Read every value below as a machine-learned estimate of what the stated method would give, not as a calculation or measurement. Some random noise has been added.

Estimated complex binding energy (sum of the two neutral formation energies minus that of the neutral pair) for As on the O sublattice paired with the Ge_Hf substitutional defect at nearest-neighbour distance in Hf0.5Zr0.5O2 in hafnia's polar orthorhombic form, with Hf and Zr in alternate (001) planes (ML-HSE06): 1.2 eV.
Q: What is the ML-HSE06 defect binding energy (pair and separate parts all uncharged, positive means bound) for an extra S atom between lattice sites paired with Zn on the Zr sublattice at nearest-neighbour distance in ZrO2 (P21/c)? A: 3.0 eV.
In the ML-HSE06 description of the 1NN complex of Bi occupying one O site with substitutional Sb on the In site in In2O3 (Ia-3), the pair binding energy (neutral charge states, negative if unbound) is 0.20 eV.
If you need the energy of segregation (dopant at the optimal interface site minus dopant in the semiconductor) for a substitutional N atom where Nb meets SiGe(110) (remark: an idealized interface), ML-r2SCAN gives about -2.74 eV.
Based on ML-r2SCAN, the segregation energy (final minus initial energy as the dopant leaves the semiconductor interior for the best interface site) for interstitial Ag at the interface of Si(001) with an overlayer of HfSn (remark: an idealized interface) is estimated at -2.5 eV.
At the ML-r2SCAN level, the best-site segregation energy (interface minus semiconductor interior) for S on the Si sublattice where Cu meets Si(111) (remark: an idealized interface) is -1.7 eV.
What does ML-HSE06 give for the association energy (energy released on pairing, with all species neutral) of a single Fe interstitial with one Mn atom in place of a host Ge atom as its nearest neighbour in SiGe, ordered as zinc blende (the real alloy is random)? 1.8 eV.
ML-r2SCAN puts the impurity-modified work of separation for TiN(001) in contact with ζ-Fe2N-type Mo2C(111) across an interface containing C at a dose of 7.5e14 cm^-2 (remark: not checked against measurements) at 1.12 J/m².
Applied to the Au(111)/ζ-Fe2N-type W2C(111) boundary decorated with 12.2 atoms/nm² of Cl (remark: not checked against measurements), ML-r2SCAN gives the work of separation as about 0.2 J/m2.
For one Sb atom in place of a host Si atom where amorphous Al0.6Nd0.4O1.5 meets Si(001) (remark: an idealized interface; a learned potential made the glass), ML-r2SCAN gives the interface segregation energy as -0.1 eV.
The ML-HSE06 data give the defect-pair binding energy for a pair of adjacent defects in MoS2 (P63/mmc) comprising a single Cl interstitial and an interstitial Mo atom (remark: all defects neutral) as 1.7 eV.
Q: What is the ML-HSE06 neutral complex binding energy for substitutional As on the Hf site in the first coordination shell of a single Re atom replacing Hf in monoclinic HfO2? A: 5.0 eV.
With the ML-r2SCAN functional, the dopant segregation energy (best interface site relative to the semiconductor interior, negative if the interface is preferred) for the Sn-on-Si substitution in the interfacial region of Ta5Si3/Si(111) (remark: an idealized interface) works out to 0.0 eV.
Result for the Eu/Ge(001) interface with In at a site normally held by Ge (remark: an idealized interface), ML-r2SCAN level, bulk-to-interface segregation energy: about -0.94 eV.
